Machine-learning estimates, not calculations

crystal	method	remark	work of separation [J/m²]
P-3m1 Ta2C(10-10) on I4/mmm Ca4P2O(001)	surrogate r²SCAN+rVV10	this method failed a lab check: work of separation	1.97
trigonal Ni2In3(10-10)/hexagonal AuSn(0001) stack	surrogate r²SCAN+rVV10	-	2.35
monoclinic Nb2Se(100)/hexagonal MoC(10-10) stack	surrogate r²SCAN+rVV10	-	2.81
tetragonal CoGa3(001)/cubic SrMg(110) stack	surrogate r²SCAN+rVV10	-	2.09
cubic TmMg(110)/cubic ErMg(111) stack	surrogate r²SCAN+rVV10	-	2.06
cubic FeNi3(111)/cubic GaSb(110) stack	surrogate r²SCAN+rVV10	this method failed a lab check: work of separation	2.17
rhombohedral LiPb(11-20)/tetragonal ZrH2(101) stack	surrogate r²SCAN+rVV10	-	1.2
hexagonal MoC(11-20)/tetragonal TaRu(101) stack	surrogate r²SCAN+rVV10	-	4.65
cubic Rh(110)/tetragonal CaMoO4(101) stack	surrogate r²SCAN+rVV10	this method failed a lab check: work of separation	1.1
Pm-3m RuAl(110) on F-43m ZnS(100)	surrogate r²SCAN+rVV10	this method failed a lab check: work of separation	2.18
cubic Fe3Al(111)/cubic ScS(100) stack	surrogate r²SCAN+rVV10	-	1.84
cubic Sc3InN(100)/cubic Cu(100) stack	surrogate r²SCAN+rVV10	-	2.74
orthorhombic ZrGe(001)/cubic Ge(111) stack	surrogate r²SCAN+rVV10	this method failed a lab check: work of separation	2.29
corundum-structured In2O3(11−20)/Al(001) interface	surrogate r²SCAN+rVV10	this method failed a lab check: a work of adhesion's change between two substrates	2.48
orthorhombic Bi2O2S(110)/hexagonal WSe2(0001) stack	surrogate r²SCAN+rVV10	-	0.3
cubic Na(100)/hexagonal TiSe(10-10) stack	surrogate r²SCAN+rVV10	-	0.68
orthorhombic AuSn4(001)/cubic LaBi(100) stack	surrogate r²SCAN+rVV10	-	0.91
Pt(111) on CaO(001) (rock salt structure)	surrogate r²SCAN+rVV10	this method failed a lab check: a work of adhesion's change between two substrates	1.18
orthorhombic SrRuO3(010)/orthorhombic Cr3C2(001) stack	surrogate r²SCAN+rVV10	-	4.98
Fm-3m Pt(111) on Pm-3m CuAu3(110)	surrogate r²SCAN+rVV10	-	3.05
cubic NdSb(100)/rhombohedral MgPSe3(0001) stack	surrogate r²SCAN+rVV10	this method failed a lab check: work of separation	0.51
cubic HoHg(111)/hexagonal Ru(10-10) stack	surrogate r²SCAN+rVV10	-	3.89
hexagonal ZrNi3(0001)/cubic Si(100) stack	surrogate r²SCAN+rVV10	this method failed a lab check: work of separation	3.44
Ti-ended Ti2GaC(0001)/Zn(0001) interface	surrogate r²SCAN+rVV10	this method has passed no lab check, and failed one on pairs that react	3.52
cubic Mo3Si(110)/hexagonal Pt2Ge(10-10) stack	surrogate r²SCAN+rVV10	-	4.56
orthorhombic VB(010)/cubic Au(111) stack	surrogate r²SCAN+rVV10	-	3.56
orthorhombic PtGe2(110)/tetragonal Ta2Si(112) stack	surrogate r²SCAN+rVV10	-	3.36
Aem2 Ta3S2(010) on I4/mmm In(001)	surrogate r²SCAN+rVV10	-	0.48
orthorhombic NdRhO3(100)/cubic CdF2(110) stack	surrogate r²SCAN+rVV10	-	1.62
trigonal PtSe2(0001)/orthorhombic InBr(110) stack	surrogate r²SCAN+rVV10	this method failed a lab check: work of separation	0.34
cubic Ti2C(110)/tetragonal V8N(110) stack	surrogate r²SCAN+rVV10	-	4.46
trigonal Ta2C(0001)/orthorhombic Ni3B(010) stack	surrogate r²SCAN+rVV10	-	5.89